Estimates, from a fitted model

Each compound, then its ML-estimated fundamental gap [electron-volts]
AgSc0.97In0.03O2 | 3.95
K2Zn3Nb0.6P3.4H4O12 | 4.16
Sb2S0.07Se2.93 | 1.15
C2/m Ga1.4Fe0.6Se3 | 1.58
Cs0.53Li0.47H3Se2O6 | 4.77
GaSiAgSe3.8O0.2 | 2.58
Cd0.95Mg0.05Se | 1.89
P63mc Al0.39In0.61P | 2.24
Ba2As0.34Bi1.66Se5 | 0.96
Cr2LiNdS5 | 1.10
AsCd6ClS5 | 2.00
FHgTe | 1.67
SmSnI5 | 2.06
CoMoH2SeS7 | 1.48
GdO3Rb2 | 3.63
SmBi(SbO4)2 | 3.21